Estimates, from a fitted model

ML-estimated fundamental gap [electron volts]
TmAg3Te3 | 0.56
Cu2CdGeSSe3 [Pmn21] | 1.5
K2Zn3Co2SiAs6 | 0.80
BaYAgS3 | 2.6
Ta2ScSe0.2NO4.8 | 2.4
GaN0.9O0.1 | 3.2
LaTlTe2 | 1.3
Nb6VSb3S25 | 1.3
Lu0.77Sc0.23FeO3 | 1.9
Mg2Gd0.3Er2.7Sb3O14 | 4.6
SrAgPS4 | 3.1
Cu0.766Li0.2185Ag0.0386Lu1.008Te1.969 | 1.0
EuV1.8P0.2PrO8 | 3.0
RbAsGeO4 | 4.4
Dy2HfS5 | 1.5
In1.99Sn0.01O3 [No. 206] | 3.2
P0.7As0.3 | 0.18
Mg2.92Fe0.08Sb2 | 0.8
Li0.7Ag0.3AlSiS4 | 3.7
In0.09P0.5Ga0.91As0.5 [No. 9] | 1.9
WSe0.8S1.2 | 1.9
NbO6RhSr2 [No. 14] | 1.9
Ba2S7Si2Zn | 4.1
Cu3NbS3.79Se0.21 | 2.5
Sr3N0.92O0.06Sb0.95Bi0.05 | 1.1
K0.9Rb0.1B5PbO9 | 3.1
NaY(Ti2O5)2 | 3.3
Na3AsSe0.1S2.9 | 2.7
BaAl2Se4 | 4.2
MnCoO2 | 3.0
CoRu2O4 | 1.0
LaMo0.3W0.7N3 | 1.3